Estimated by a model fitted to DFT

crystal & symmetry & case & theory & remark & result \\
\hline
cubic ZnS & - & Si substituting for S next to Si at a site normally held by Zn & ML-estimated HSE06 & shallow levels aren't counted & transition level above valence band (+1/0) 1.13 eV \\
HfO2 & Pca21 & Se on the O sublattice and substitutional S on the O site side by side & surrogate HSE06 & shallow levels aren't counted & 0/-2 ionization level above the VBM 5.71 eV \\